Surrogate-model predictions

tetragonal GeO2, Be on Ge's site next to Hf on Ge's site / estimated HSE06 / binding energy associated with Be_Ge(0) + Hf_Ge(0) → Be_Ge–Hf_Ge(0): 0.45 eV
Ge-I, Te-on-Ge substitution and N on the Ge sublattice side by side / surrogate HSE06 / binding energy of the neutral pair: 2.14 eV